Within ML-r2SCAN+rVV10, the (110) surface of CsK3Mg4S6 in P-1 is found to have an IP of 3.98 eV.